Values estimated by a neural network for materials that may not exist (not first-principles results)

crystal & space group & system & method & remark & result \\
\hline
Cu$_2$SmLiP$_2$ & P$\bar{3}$m1, trigonal & - & ML-r²SCAN & - & second-order elastic constant C$_{13}$ 45 GPa \\
RuIBr$_2$ & Amm2, orthorhombic & - & ML-r2SCAN+rVV10 & - & crystal binding energy relative to isolated atoms 3.05 eV atom⁻¹ \\
Ca2CuPd3 & Fmmm & - & ML-r²SCAN & - & real dielectric function ε$_1$(633 nm) -2.0 \\
VTa$_2$Te$_6$ & C2/m, monoclinic & - & ML-r2SCAN+rVV10 & - & normalized volume derivative of the magnetic moment, (V/M)(dM/dV) 0.51 \\
Sr4Mn3O10 & Cmce & - & ML-r2SCAN+U & - & second-order elastic constant C$_{33}$ 220 GPa \\
Al$_5$AgMg & P4/mmm, tetragonal & - & ML-r²SCAN & - & shear wave velocity 2.72 km s⁻¹ \\
Sn$_2$RhPt$_2$ & C2/m, monoclinic & - & ML-r²SCAN & - & elastic anisotropy index Aᵁ 1.04 \\
Al3In4Ga9O24 & R3 & - & ML-r2SCAN+U & - & estimated smallest direct gap 3.06 eV \\
Sn$_{13}$Co$_3$In$_3$Sr$_3$ & C2/m, monoclinic & - & ML-r²SCAN & - & reflectance at the dip 59.5 % \\
Zn$_3$Sr$_2$SeS$_4$ & C2/c, monoclinic & - & ML-r²SCAN & - & estimated hydrostatic deformation potential of the gap (dE_g/dlnV) -1.60 eV \\
Te & P3$_1$21, trigonal & point defect Cr$_\text{Te}$, at the allowed chemical potentials that minimize its formation energy & ML-r2SCAN+rVV10 with HSE06 band edges & further charges may be stable & defect formation energy ΔH$_D$,q (q = 0, E$_F$ = E$_V$) 1.59 eV \\
amorphous HfTiSiO$_x$ (Hf:Ti:Si = 82:13:5) & - & - & ML-r2SCAN+rVV10 & a learned potential made the glass & average distance between bonded atoms 2.070 Å \\